Estimated by a model fitted to DFT

film of Ce(111) on KCl(001)
functional: ML-estimated r2SCAN+rVV10
remark: this method failed a lab check: a work of adhesion's change between two substrates
work of separation (WoS): 0.48 J/m2

AlSb(110) with a TbNiSb(110) overlayer
functional: ML-estimated r2SCAN+rVV10
work of interfacial separation: 1.75 J/m2

R-3m KSmS2(10-14) on Fm-3m CsF(100)
functional: ML-estimated r2SCAN+rVV10
work of interfacial separation: 0.59 J/m2

Fm-3m PbTe(100) on Pmn21 Te2SO7(010)
functional: ML-estimated r2SCAN+rVV10
work of interfacial separation: 0.16 J/m2

P-3m1 TiSe2(0001) on Pnma LaGaO3(110)
functional: ML-estimated r2SCAN+rVV10
remark: this method failed a lab check: work of separation
work of interfacial separation: 0.33 J/m2

P42/nmc Nb4O5(100) on Fm-3m CeO2(110)
functional: ML-estimated r2SCAN+rVV10
remark: this method failed a lab check: work of separation
work of interfacial separation: 2.71 J/m2

film of Os(0001) on Ta2Si(112)
functional: ML-estimated r2SCAN+rVV10
remark: this method has passed no lab check, and failed one on pairs that react
work of separation (WoS): 5.13 J/m2

Ca4Bi2O(001) with a ScPt3(111) overlayer
functional: ML-estimated r2SCAN+rVV10
remark: this method failed a lab check: work of separation
work of interfacial separation: 1.68 J/m2

Pm-3m CuAu3(111) on Fm-3m Al(111)
functional: ML-estimated r2SCAN+rVV10
work of interfacial separation: 2.87 J/m2

SrTiN2(001) with a NbGa3(001) overlayer
functional: ML-estimated r2SCAN+rVV10
remark: this method failed a lab check: work of separation
work of interfacial separation: 1.69 J/m2

film of Na(110) on YAlO3(010)
functional: ML-estimated r2SCAN+rVV10
remark: this method failed a lab check: a work of adhesion's change between two substrates
work of separation (WoS): 1.78 J/m2

TiCoSb(110) with a Na(110) overlayer
functional: ML-estimated r2SCAN+rVV10
remark: this method failed a lab check: work of separation
work of interfacial separation: 1.32 J/m2

Pm-3m VTc(100) on Pnma FeB(110)
functional: ML-estimated r2SCAN+rVV10
work of interfacial separation: 5.61 J/m2

Pt(111) with a ScPt(111) overlayer
functional: ML-estimated r2SCAN+rVV10
work of interfacial separation: 4.02 J/m2

Ga(010) on Y2Si2O7(111) (thortveitite structure)
functional: ML-estimated r2SCAN+rVV10
remark: this method failed a lab check: a work of adhesion's change between two substrates
work of separation (WoS): 0.62 J/m2

V(110) with a ZrPtGe(001) overlayer
functional: ML-estimated r2SCAN+rVV10
work of interfacial separation: 4.54 J/m2